Estimates from a network trained on simulations for real and hypothetical materials (not first-principles results)

Q: What does ML-DFT (r2SCAN) give for As6Ge5O25 (space group No. 148) (temperature: 300 K)?
A: The monoisotopic lattice thermal conductivity is 3.7 W m⁻¹ K⁻¹.

Task: estimate the ML-DFT (r2SCAN) result for CaLa2O6Pt (space group No. 148) (temperature: 300 K).
Answer: monoisotopic lattice thermal conductivity 1.70 W m⁻¹ K⁻¹

Q: What does ML-DFT (r2SCAN) give for BaGdLiMg3S7 (space group No. 63)?
A: The isotopically pure average lattice thermal conductivity at 300 K (r2SCAN, BTE) is 1.82 W m⁻¹ K⁻¹.

Q: What does ML-DFT (r2SCAN) give for KVO3 (potassium metavanadate) (space group No. 221) (temperature: 300)?
A: The isotopically pure average lattice thermal conductivity at 300 K (r2SCAN, BTE) is 4.9 W m⁻¹ K⁻¹.

Task: estimate the ML-DFT (r2SCAN) result for AlO4ScZn (space group No. 10) (temperature: 300 K).
Answer: monoisotopic lattice thermal conductivity 11.7 W m⁻¹ K⁻¹

Task: estimate the ML-r2SCAN+rVV10 result for Cs6Sc4Br9F9 (space group C2/m) (at 300 K).
Answer: monoisotopic lattice thermal conductivity 0.56 W m⁻¹ K⁻¹

Task: estimate the ML-r2SCAN+rVV10 result for Sr2VMoSe6 (space group P21) (at 300 K).
Answer: monoisotopic lattice thermal conductivity 1.13 W m⁻¹ K⁻¹

Q: What does ML-r2SCAN+rVV10 give for Na3SbSc2Te6 (space group No. 12)?
A: The isotopically pure average lattice thermal conductivity at 300 K (r2SCAN, BTE) is 1.46 W m⁻¹ K⁻¹.

Task: estimate the ML-DFT (r2SCAN) result for NaO12Pd7Rb4 (space group No. 37).
Answer: isotopically pure average lattice thermal conductivity at 300 K (r2SCAN, BTE) 2.75 W m⁻¹ K⁻¹

Q: What does ML-DFT (r2SCAN) give for C39Si41 (space group No. 81) (temperature: 300 K)?
A: The monoisotopic lattice thermal conductivity is 267 W m⁻¹ K⁻¹.

Q: What does ML-r2SCAN+U give for Hf2O7VZr (space group No. 5) (temperature: 300 K)?
A: The monoisotopic lattice thermal conductivity is 5.7 W m⁻¹ K⁻¹.

Q: What does ML-r2SCAN+rVV10 give for Ca2SnTe3 (space group No. 111) (temperature: 300)?
A: The isotopically pure average lattice thermal conductivity at 300 K (r2SCAN, BTE) is 1.80 W m⁻¹ K⁻¹.

Task: estimate the ML-DFT (r2SCAN) result for Ag2S3SiTeZn (space group No. 8) (temperature: 300 K).
Answer: monoisotopic lattice thermal conductivity 0.86 W m⁻¹ K⁻¹

Task: estimate the ML-r2SCAN+rVV10 result for Te2Zn (space group No. 88) (temperature: 300).
Answer: isotopically pure average lattice thermal conductivity at 300 K (r2SCAN, BTE) 1.21 W m⁻¹ K⁻¹

Task: estimate the ML-r2SCAN+U result for FeMgO4Si (space group No. 47) (temperature: 300 K).
Answer: monoisotopic lattice thermal conductivity 9.6 W m⁻¹ K⁻¹

Task: estimate the ML-DFT (r2SCAN) result for C30H24N4O2 (space group No. 70) (temperature: 300 K).
Answer: monoisotopic lattice thermal conductivity 1.80 W m⁻¹ K⁻¹